In place of calculations or measurements, all entries below give a machine-learned model's estimate of what the named method would yield. Some random noise has been added.

In surrogate DFT (r2SCAN), the segregation energy (minimum dopant energy over interface sites minus its energy within the semiconductor) associated with the Nb5Si3/SiGe(001) interface with Se substituting for Si (remark: an idealized interface) is -2.1 eV.
The surrogate r2SCAN+rVV10 result for the relaxed interfacial work of separation of an interface holding 0.57 ML of O between Pb(111) and MgF2(110) (remark: this method failed a lab check: a work of adhesion's change between two substrates) is 0.7 J/m^2.
Surrogate DFT (r2SCAN) puts the interfacial segregation energy (energy at the preferred interface site, taking the semiconductor interior as zero) for the V3Ge/Ge(110) heterointerface hosting N on a host lattice site (remark: an idealized interface) at -3.2 eV.
For Ca on Ge's site next to Na on Si's site in zinc-blende SiGe (F-43m, an ordered alloy), we find the surrogate hybrid DFT (HSE06) binding energy (positive if they attract) (between neutral defects) to be 3.09 eV.
For a system consisting of substitutional Zn sitting between the a-La0.8Si0.2O1.6 film and the Si(001) surface (remark: an idealized interface; a learned potential made the glass), the surrogate DFT (r2SCAN) interfacial dopant segregation energy is about -1.2 eV.
In the case of Si on Ga's site next to interstitial Co in zinc-blende GaP (F-43m), the binding energy of the complex (neutral defects, positive means attraction) from surrogate hybrid DFT (HSE06) is 0.4 eV.
Based on surrogate hybrid DFT (HSE06), the interstitial trapping energy for interstitial O added to a vacancy whose nearest neighbours include two Be in diamond-cubic Ge (Fd-3m) (remark: all defects neutral) is estimated at 3.0 eV.
Surrogate DFT (r2SCAN) puts the bulk-to-interface segregation energy for an interstitial Au atom at the interface that Ge(111) forms with Sr (fcc) (remark: an idealized interface) at -3.4 eV.
Next is the CoAl(110)/WSi-terminated W5Si3(110) boundary decorated with a sheet density of 4.5e14 Cl atoms per cm² (remark: not checked against measurements), where surrogate DFT (r2SCAN) puts the work of separation (relaxed, with the impurity staying on whichever surface gives the lower energy) at 0.4 J/m^2.
This section concerns a film of AgMg(110) on Mg-terminated MgB2(0001) with Cl at an areal density of 12.3 nm^-2 at the interface (remark: not checked against measurements), whose separation energy per unit area (after relaxation, impurity kept on the side that minimizes the energy) in surrogate DFT (r2SCAN) is about 0.35 J/m^2.
